Estimates, from a fitted model

For each compound: ML-estimated band gap [eV]; ML-estimated average atomic volume [Å³]; ML-estimated formation enthalpy [eV atom⁻¹]
CaFeSb0.2O2.8 | 2.06 11.80 -2.40
Ag0.15Rb0.85CdPSe4 | 2.37 29.2 -0.63
Cs0.75K0.25Cl | 7.98 35.2 -2.29
Cs2Sn0.93In0.2I5.8 | 1.16 44.8 -1.07
B6O0.8S0.2 | 3.40 7.66 -0.69
Na3In3Sn2Te6S4 | 1.63 31.6 -0.65
Fe0.25Mn0.75Br2 | 3.97 27.2 -1.11
Na2Pr2O4 | 4.55 15.32 -2.94
Sm2Se4O11 | 4.45 14.69 -1.87
La4Ge2.88Si0.12Se6O6 | 2.50 20.8 -2.27
Ba0.05Pb0.95Te0.5Se0.35S0.15 | 0.38 31.0 -0.49
CuFe0.98Mn0.02O2 | 1.30 11.36 -1.34
AgSe | 0.82 22.7 -0.10
NaV1.98Ti0.02O5 | 0.89 12.28 -2.46
cubic Ta3As2Te5 [I-43m] | 0.27 23.1 -0.48
Nd11Ge6Cl5O26 | 4.91 15.52 -3.06
Li2Fe2SiS6 | 1.69 19.53 -0.94
Ag2MgS4Sn | 2.17 23.5 -0.65
BaCu2GeTe4 | 0.85 29.6 -0.60
Zr2Zn3S7 | 1.84 21.2 -1.35
Cu2.9Ni0.1O4 | 1.09 10.56 -0.65
Sb2S0.49Se2.51 | 1.19 26.6 -0.26
RbTlS2 | 2.23 28.8 -0.76
In0.42Ga0.58Sb | 0.40 30.8 -0.18